ML-r²SCAN+rVV10 predicts that Sb<sub>4</sub>PtFe<sub>3</sub>O<sub>12</sub> (No. 57) has a heat of formation of -1.44 eV atom⁻¹.

ML-r2SCAN gives Ba5Ga4 (C2/m) a heat of formation of -0.40 eV atom⁻¹.

ML-r2SCAN predicts that Sc<sub>2</sub>RhPt (No. 131) has a heat of formation of -1.12 eV atom⁻¹.

ML-r²SCAN+rVV10 gives CsAs (No. 14) a heat of formation of -0.61 eV atom⁻¹.